# ML estimates for real and hypothetical materials

Ti$_{4}$Cu$_{9}$Zn$_{3}$ (Pm$\bar{3}$m, no. 221) | ML-r2SCAN, quasi-harmonic to first order | mean linear thermal expansion coefficient at 300 K from r2SCAN: 12.9 10⁻⁶/K
Mn$_{4}$Bi$_{3}$ (I$\bar{4}$3d, no. 220) | ML-r2SCAN, quasi-harmonic to first order | mean linear thermal expansion coefficient at 300 K from r2SCAN: 19.9 10⁻⁶/K
Cu$_{2}$AlPS$_{4}$ (I$\bar{4}$, no. 82) | ML-r2SCAN, quasi-harmonic to first order | mean linear thermal expansion coefficient at 300 K from r2SCAN: 9.0 10⁻⁶/K
Ni2IrGa (P4/mmm) | ML-r2SCAN, quasi-harmonic to first order | mean linear thermal expansion coefficient at 300 K from r2SCAN: 10.6 10⁻⁶/K
In$_{3}$Ga$_{2}$SiHS$_{7}$ (Pnma, no. 62) | ML-r2SCAN meta-GGA | orientation-averaged linear expansion coefficient α(300 K): 12.6 10⁻⁶/K
indium molybdate (In$_{2}$Mo$_{3}$O$_{12}$) (R$\bar{3}$c, no. 167) | ML-r2SCAN meta-GGA | orientation-averaged linear expansion coefficient α(300 K): 6.2 10⁻⁶/K
β-Fe$_{2}$Ge | ML-r2SCAN meta-GGA | orientation-averaged linear expansion coefficient α(300 K): 16.7 10⁻⁶/K
AlSiS$_{3}$ (P$\bar{3}$1m, no. 162) | ML-r2SCAN, quasi-harmonic to first order | mean linear thermal expansion coefficient at 300 K from r2SCAN: 10.7 10⁻⁶/K
Zr$_{3}$Pd (Pm$\bar{3}$n, no. 223) | ML-r2SCAN, quasi-harmonic to first order | mean linear thermal expansion coefficient at 300 K from r2SCAN: 8.2 10⁻⁶/K
GaVO4 (P21/c) | ML-r2SCAN meta-GGA | orientation-averaged linear expansion coefficient α(300 K): 7.3 10⁻⁶/K
silicon tetrafluoride (SiF$_{4}$) (I$\bar{4}$3m, no. 217) | ML-r2SCAN, quasi-harmonic to first order | mean linear thermal expansion coefficient at 300 K from r2SCAN: 27.7 10⁻⁶/K
ZnSi$_{23}$ (Pm$\bar{3}$n, no. 223) | ML-r2SCAN meta-GGA | orientation-averaged linear expansion coefficient α(300 K): 3.8 10⁻⁶/K
Zr$_{3}$Ga$_{2}$B$_{11}$ (P$\bar{3}$1m, no. 162) | ML-r2SCAN, quasi-harmonic to first order | mean linear thermal expansion coefficient at 300 K from r2SCAN: 7.8 10⁻⁶/K
Hf$_{4}$NbN$_{5}$ (P$\bar{6}$m2, no. 187) | ML-r2SCAN, quasi-harmonic to first order | mean linear thermal expansion coefficient at 300 K from r2SCAN: 5.9 10⁻⁶/K
PdIr$_{3}$O$_{8}$ (Immm, no. 71) | ML-r2SCAN meta-GGA | orientation-averaged linear expansion coefficient α(300 K): 4.0 10⁻⁶/K
Ba2NiAs12C11 (P4mm) | ML-r2SCAN, quasi-harmonic to first order | mean linear thermal expansion coefficient at 300 K from r2SCAN: 8.5 10⁻⁶/K
nickel carbide (Ni$_{3}$C) (Pm$\bar{3}$m, no. 221) | ML-r2SCAN, quasi-harmonic to first order | mean linear thermal expansion coefficient at 300 K from r2SCAN: 9.8 10⁻⁶/K
ZrTiN2 (R-3m) | ML-r2SCAN meta-GGA | orientation-averaged linear expansion coefficient α(300 K): 7.4 10⁻⁶/K
Mo2O3S (P3m1) | ML-r2SCAN+rVV10 | orientation-averaged linear expansion coefficient α(300 K): 6.1 10⁻⁶/K
Cu$_{2}$ZrO$_{5}$ (C2/m, no. 12) | ML-r2SCAN, quasi-harmonic to first order | mean linear thermal expansion coefficient at 300 K from r2SCAN: 6.8 10⁻⁶/K
Zr5Pb3Se (Cm) | ML-r2SCAN+rVV10 | orientation-averaged linear expansion coefficient α(300 K): 9.8 10⁻⁶/K
Ta5Ge6 (P63/mcm) | ML-r2SCAN, quasi-harmonic to first order | mean linear thermal expansion coefficient at 300 K from r2SCAN: 9.2 10⁻⁶/K
ZnMn$_{3}$O$_{4}$ (Pmm2, no. 25) | ML-r2SCAN meta-GGA | orientation-averaged linear expansion coefficient α(300 K): 4.7 10⁻⁶/K
ordered NbTeSe$_{0.75}$S$_{0.25}$ (Amm2, no. 38) | ML-r2SCAN, quasi-harmonic to first order | mean linear thermal expansion coefficient at 300 K from r2SCAN: 12.9 10⁻⁶/K